Values estimated by a neural network for materials that may not exist (not simulated directly):

Y3Ag4Al4 in Immm
functional: ML-r2SCAN
elastic stiffness constant C12: 62 GPa

Al2Ca3K8P12O40 in #186
functional: ML-r2SCAN
hydrostatic charge coefficient dh (absolute value): 2.22 pC/N